Machine-learning estimates (not simulated directly).

We ran ML-r²SCAN on amorphous Ta95Cr5 oxide (remark: a learned potential made the glass) and found that its low-frequency dielectric constant is 19.
We ran ML-r²SCAN on tetragonal ZnK₂F₆ (space group I4/mmm) and found that its electron effective mass m* is 5 mₑ.
We ran ML-r²SCAN on rhombohedral CuPtO₃ (space group R3c) (for T = 300 K) and found that its lattice thermal conductivity κ_l in the absence of isotopic disorder is 27 W/m·K.
We ran ML-HSE06 + SOC on the junction between Al₀.₁₂₅Ga₀.₈₇₅As and In₀.₃₇₅Al₀.₆₂₅As₀.₅P₀.₅, pseudomorphic on GaAs(001) (remark: this method failed a lab check) and found that its conduction band discontinuity ΔE_c (positive if higher in In₀.₃₇₅Al₀.₆₂₅As₀.₅P₀.₅) is 0.1 eV.
When tetragonal Zn₂Ag₃Br₇ (space group I4/mmm) is calculated with ML-r²SCAN, the effective mass (holes) is 1.6 mₑ.
We ran ML-r²SCAN on orthorhombic PtPdGa₅Ca (space group Immm) and found that its compression modulus is 91 GPa.
We ran ML-r²SCAN on Hf-Si-O-N glass (cation ratio Hf:Si = 65:35, N/(N+O) = 0.27) (remark: a learned potential made the glass) and found that its low-frequency dielectric constant is 15.
We ran ML-HSE on orthorhombic Co₄HfCs₃Cl₁₅ (space group Pnma) and found that its predicted band gap is 4.2 eV.
When rhombohedral CdGeB₂O₆ (space group R3̄) is calculated with ML-r²SCAN, the effective mass (holes) is 2.3 mₑ.
We ran an ML model of a dielectric-dependent hybrid + SOC on the junction between NaTa₀.₇₅Sb₀.₂₅O₃ and La₀.₅Y₀.₅Al₀.₇₅Ga₀.₂₅O₃, pseudomorphic on LSAT(001) (remark: this method failed a lab check) and found that its valence band discontinuity ΔE_v (positive if higher in NaTa₀.₇₅Sb₀.₂₅O₃) is -0.3 eV.
We ran ML-r2SCAN+rVV10 on In–P–Te–Se glass (10 at.% In, 13 at.% P, 6 at.% Te and 71 at.% Se) (remark: a learned potential made the glass) and found that its E-modulus is 18 GPa.
When hexagonal IrTc₂N(202̄3) (space group P6̄m2) is calculated with ML-r²SCAN, the electron work function is 4.7 eV.